Surrogate-model predictions

Formula & Symmetry & System & Theory & Result \\
\hline
wurtzite AlN & - & mobile interstitial Sb with charge +1 & ML-estimated r2SCAN & energy barrier for diffusion (excluding formation) 1.19 eV \\
GaP & F-43m & +2 state of Si in interstitial configuration, zinc-blende & ML-r2SCAN & activation energy for migration 1.24 eV \\